Estimates, from a fitted model

# ML-estimated bandgap [eV]; ML-estimated shear modulus [GPa]; ML-estimated Debye temperature θ_D [K]; ML-estimated atomic volume Ω [Å³]
Lu2Pt2S7 (Fd-3m) = 1.20 36.2 250 19.79
GaGe₀.₉₂Sn₀.₀₈AgSe₄ = 1.94 18.9 210 24.8
Eu₃TeH₃O₆ (P6₃/m, no. 176) = 2.46 33.4 310 13.03
La₃GaCuS₇ = 2.46 30.8 290 22.6
Sm0.03Sc1.97O3 = 5.99 88 680 11.95
CsScSe2 = 2.38 24.6 230 29.1
BaCSBrO = 4.07 11.9 190 23.4
Sn₀.₇₅Ge₀.₂₅O = 1.46 29.1 320 17.22